| compound | symmetry | case | functional | remark | result |
|---|---|---|---|---|---|
| Ca$_6$Np$_3$Sc$_2$Se$_{16}$Y$_3$ | R$\bar{3}$m | - | ML-r²SCAN+rVV10 | - | unscreened plasma frequency 1.40 eV |
| AlBa$_3$LaO$_8$Ti | Pc | V$_\text{Ti}^{0}$ defect, μ_Ti at the Ti-rich limit | ML-r2SCAN | - | formation energy E$_f$ 13.34 eV |
| Ge (100) contacted by Zr$_6$FeAl$_2$ | - | - | ML-r²SCAN with HSE06 band edges | this method failed a lab check | n-SBH 0.41 eV |
| O$_5$Pb$_3$Zr | P2$_1$/c | - | ML-r²SCAN+rVV10 | - | elastic shear modulus 23.5 GPa |